ML estimates for possibly hypothetical materials:

At the ML-r²SCAN level, HfZr<sub>2</sub>MoN<sub>6</sub> in Ia-3, No. 206 shows a formation energy of -1.3 eV/atom.
At the ML-r²SCAN level, Sc7Zn in Fm-3m shows a plasma frequency of 2.1 eV.
At the ML-HSEsol level, MgPb2 in Pa-3 (remark: without LO-TO splitting) shows a highest zone-center phonon frequency of 187 cm-1.
At the ML-r²SCAN+rVV10 with HSE06 band edges level, As<sub>Ga</sub> in InGaAs<sub>2</sub> in P-4m2, No. 115 (Δμ at the growth limit of lowest defect ΔH<sub>f</sub>) (remark: further charges may be stable) shows a formation energy with Fermi level in mid gap of 1.2 eV.
At the ML-r²SCAN level, BeGeO<sub>3</sub> in Aem2, No. 39 shows a mean linear thermal expansion at 300 K of 4 ppm/K.
According to ML-r²SCAN+rVV10 with HSE06 band edges, P63/mmc Co(0001) on I41/a CaWO4(101) (remark: this method failed a lab check) has an electron barrier of 1.8 eV.
According to ML-r²SCAN with HSE06 band edges, V<sub>Se</sub> in SbBiSeS in Cc, No. 9 (remark: further charges may be stable) has a transition level above valence band (0/-1) of 0.7 eV.
At the ML-r²SCAN level, Cd<sub>7</sub>ZnTe<sub>8</sub> in F-43m, No. 216 shows a mean linear thermal expansion at 300 K of 6 ppm/K.
According to ML-r²SCAN, PrPdGe in P4/nmm has a shear modulus of 35 GPa.
According to ML-r²SCAN, Hf<sub>4</sub>NbPd<sub>3</sub> in P4/mmm, No. 123 has a plasma frequency of 4.5 eV.
According to ML-GGA-PBEsol, Ba<sub>2</sub>Sc<sub>3</sub>Sn<sub>4</sub>(011) in P2<sub>1</sub>/c, No. 14 has a surface energy of 0.8 J/m2.
At the ML-r²SCAN+rVV10 level, V(100)/V<sub>3</sub>S(110) (remark: this method failed a lab check) shows a work of separation of 4.8 J/m².
At the ML-r²SCAN+rVV10 level, the Sr(001)–Sr-terminated SrMoO<sub>3</sub>(001) (cubic perovskite structure) interface (remark: this method failed a lab check) shows a work of separation of 1.0 J/m².
At the ML-HSE level, Sb<sub>2</sub>GaSe<sub>2</sub>(31-5) in C2/m, No. 12 (from the bulk band edges) shows an ionization energy of 5.0 eV.
At the ML-HSE level, Bi<sub>2</sub>Ca<sub>5</sub>S<sub>8</sub> in P-3m1, No. 164 shows an estimated band gap of 1.9 eV.
At the ML-r²SCAN+rVV10 with HSE06 band edges level, the Rh(111)–PbO(001) (litharge structure) interface shows an electron barrier of 0.8 eV.
According to ML-r²SCAN+rVV10, glassy antimony-selenium-sulfur (30 at.% Sb, 32 at.% Se and 38 at.% S) (remark: a learned potential made the glass) has a formation energy of -0.1 eV/atom.
At the ML-r²SCAN level, TiSnO<sub>3</sub>(2-1-13) in P-31c, No. 163 (from the bulk band edges) shows an ionization energy of 5.1 eV.
At the ML-HSE06+SOC level, Si0.875Sn0.125/Si0.25Ge0.75 on Si(001) (remark: this method failed a lab check) shows a hole barrier from the first layer into the second of -0.3 eV.
At the ML-r²SCAN level, Mg<sub>4</sub>ZnCo<sub>2</sub>BiPd in F-43m, No. 216 shows a mean linear thermal expansion at 300 K of 18 ppm/K.
According to ML-r²SCAN, KCu<sub>2</sub>AsS<sub>3</sub>(010) in P-1, No. 2 has an ionization energy of 4.3 eV.
At the ML-r²SCAN level, YAu<sub>2</sub>B<sub>2</sub>C in I4/mmm, No. 139 shows a shear modulus of 55 GPa.
At the ML-r²SCAN+rVV10 level, RbKSr<sub>2</sub>Bi<sub>2</sub> in P4mm, No. 99 shows a static dielectric constant of 12.
According to ML-r²SCAN+rVV10, bilayer MnCu3Te2(OH)6 (remark: this method failed a lab check) has a work of separation of 0.53 J/m².